ML estimates for materials that may not exist:

When Au5 Be2 Co10 Sc3 (I4̄3m) is calculated with ML-DFT (r2SCAN), the plasma energy ħω_p is 2.7 eV.